Approximate values from a learned model for materials that may not exist

| Crystal | Space group | Case | Functional | Remark | (0/-) acceptor level below the conduction band [eV] |
|---|---|---|---|---|---|
| rhombohedral holmium oxide fluoride | - | N_O | ML-DD-RSH-CAM | further charges may be stable; 4f levels left out | 4.78 |
| Ba₂Zr₂Si₂Rh₃Pb₄O₂₀ | P-1, No. 2 | Nb_Zr | ML-r2SCAN with HSE06 band edges | further charges may be stable | 0.12 |
| CdScP₂Se₆ | P-31c, No. 163 | Va_P | ML-HSE06 hybrid DFT | further charges may be stable | 0.98 |
| Cu₂ZrTe₃ | C2/m, No. 12 | Hᵢ | ML-r2SCAN+rVV10 with HSE06 band edges | further charges may be stable | 0.23 |
| tin ditelluride | P2₁/c, No. 14 | Al_Sn | ML-r2SCAN+rVV10 with HSE06 band edges | further charges may be stable | 0.95 |
| aluminum orthoarsenate | P2₁/c, No. 14 | Asᵢ | ML-HSE06 hybrid DFT | further charges may be stable | 1.06 |
| Ag2SiTe2S | Cmc21 | Ag vacancy | ML-DD-RSH-CAM | further charges may be stable | 1.27 |
| AgSbS2 | C2/c | N on Sb's site | ML-HSE06 hybrid DFT | further charges may be stable | 0.89 |
| KSi₂Se | I4₁/amd, No. 141 | Sb_Se | ML-DD-RSH-CAM | further charges may be stable | 1.03 |
| Fr₂Er₂ThS₂F₉ | P4/nmm, No. 129 | Mg_Er | ML-DD-RSH-CAM | further charges may be stable; 4f levels left out | 3.31 |
| BaAg₂SnSeS₃ | P1, No. 1 | Cl_Se | ML-DD-RSH-CAM | further charges may be stable | 0.81 |
| Ag2CdSnS4 | I-42m | V on Sn's site | ML-r2SCAN+rVV10 with HSE06 band edges | further charges may be stable | 0.34 |
| Ta₂Pd₃Se₈ | Pbam, No. 55 | Hᵢ | ML-DD-RSH-CAM | further charges may be stable | 0.08 |
| RbGaS₂ | I-42d, No. 122 | Va_S | ML-HSE06 hybrid DFT | further charges may be stable | 0.65 |
| Al₂Si₂O₇ | C2/m, No. 12 | N_O | ML-r2SCAN with HSE06 band edges | further charges may be stable | 4.18 |
| MoPdSeS3 | Pbam | Pd vacancy | ML-r2SCAN+rVV10 with HSE06 band edges | further charges may be stable | 0.58 |
| barium molybdate(VI) | I4₁/a, No. 88 | Hᵢ | ML-HSE06 hybrid DFT | further charges may be stable | 0.69 |
| trizirconium tetranitride | I-43d, No. 220 | Nb_Zr | ML-HSE06 hybrid DFT | further charges may be stable | 0.01 |
| ZnAlAsSe | R3m | Co on Zn's site | ML-r2SCAN with HSE06 band edges | further charges may be stable | 0.61 |
| BaNSi₂P₃ | P2₁/m, No. 11 | Va_N | ML-HSE06 hybrid DFT | further charges may be stable | 0.49 |
| Y₃Cu₃Sb₄ | I-43d, No. 220 | C_Sb | ML-HSE06 hybrid DFT | further charges may be stable | 0.50 |
| SrSi7N10 | Pc | Li on Sr's site | ML-r2SCAN with HSE06 band edges | further charges may be stable | 4.41 |
| copper vanadium telluride | P-43m, No. 215 | O_Te | ML-HSE06 hybrid DFT | further charges may be stable | 0.35 |
| silicon(IV) sulfide | Ibam, No. 72 | P_Si | ML-HSE06 hybrid DFT | further charges may be stable | 1.50 |
| RbLiSi₁₀O₂₁ | P2/c, No. 13 | F_O | ML-HSE06 hybrid DFT | further charges may be stable | 1.52 |
| MgZn₄S₄Se | Imm2, No. 44 | Co_Mg | ML-HSE06 hybrid DFT | further charges may be stable | 0.39 |
| ruthenium(IV) sulfide | Pa-3, No. 205 | Br_S | ML-r2SCAN with HSE06 band edges | further charges may be stable | 0.01 |
| CdSe | P63mc | P on Se's site | ML-HSE06 hybrid DFT | further charges may be stable | 1.07 |
| Li₂ZnGeTe₄ | I-42m, No. 121 | Sb_Ge | ML-HSE06 hybrid DFT | further charges may be stable | 0.09 |
| GaTeBr | Pnnm | Te on Br's site | ML-HSE06 hybrid DFT | further charges may be stable | 1.21 |
| AlSb | P63mc | Mg on Al's site | ML-r2SCAN+rVV10 with HSE06 band edges | further charges may be stable | 1.62 |
| Rb₄ThW₄O₁₆ | C2/c, No. 15 | Nb_Th | ML-r2SCAN with HSE06 band edges | further charges may be stable | 0.91 |